Estimated by a model fitted to DFT

## Ca$_{2}$Si(001) (Pnma)/BeSe(100) (F$\bar{4}$3m) interface
estimated r2SCAN+rVV10 results
work of separation: 1.4 J/m²

## PrCd(110) (Pm$\bar{3}$m)/TaRu(111) (P4/mmm) interface
estimated r2SCAN+rVV10 results
work of separation: 3.4 J/m²

## Hf$_{2}$Ge(112) (I4/mcm)/V$_{5}$Si$_{3}$(101) (I4/mcm) interface
estimated r2SCAN+rVV10 results
work of separation: 4.3 J/m²

## P21/c LaTaO4(001) on Pnma CaTiO3(100)
estimated r2SCAN+rVV10 results
work of separation: 1.2 J/m²

## YRh$_{2}$(111) (Fd$\bar{3}$m)/CoGa$_{3}$(111) (P4$_{2}$/mnm) interface
estimated r2SCAN+rVV10 results
work of separation: 3.6 J/m²

## CuAu(110) (P4/mmm)/SrGd$_{2}$O$_{4}$(100) (Pnma) interface
estimated r2SCAN+rVV10 results
remark: this method failed a lab check: work of separation
work of separation: 0.7 J/m²

## I4mm BaSrTi2O6(100) [perovskite (110)] on Pnma LaRhO3(001)
estimated r2SCAN+rVV10 results
work of separation: 2 J/m²

## P42/n Hf3Ge(100) on Pm-3n Nb3Au(100)
estimated r2SCAN+rVV10 results
work of separation: 4.5 J/m²